These calculated values have been blurred a little, so none is exact

formula, symmetry, case, functional, result
wurtzite GaN, P63mc, B on Ga's site next to interstitial Ga, approximate HSE06, "energy lowering upon pairing, B_Ga(0) + Ga_i(+1) → B_Ga–Ga_i(+1) 3.21 eV"
monoclinic ZrO2, P21/c, Hf on Zr's site next to Si on Zr's site, approximate HSE06, reaction energy gain for Hf_Zr(0) + Si_Zr(+1) → Hf_Zr–Si_Zr(+1) 0.23 eV
monoclinic HfO2, -, complex of Ti substituting for Hf and N substituting for O at nearest-neighbour separation, approximate HSE06, neutral-state association energy 0.56 eV
silicon, -, As on Si's site next to S on Si's site, approximate HSE06, binding energy (positive if they attract) (As_Si(+1) + S_Si(0) + e⁻ → As_Si–S_Si(0)) 1.31 eV
4H-SiC, -, Be_Si substitution paired with P at a Si site, approximate HSE06, binding energy of the neutral pair 3.34 eV
diamond, -, S_C substitutional defect in the first coordination shell of N substituting for C, approximate HSE06, binding energy evaluated at mid-gap 2.4 eV
wurtzite AlN, -, complex of Ge on the Al site and a H interstitial, approximate HSE06, stabilization energy of the pair in Ge_Al(+1) + H_i(-1) → Ge_Al–H_i(0) 0.78 eV
B4 ZnO, -, In on Zn's site next to N on O's site, approximate HSE06, binding energy when E_F lies at mid-gap 0.39 eV
beta-Ga2O3, C2/m, F_O-Mg_Ga complex, approximate HSE06, fixed-charge binding energy (q = +1) 0.17 eV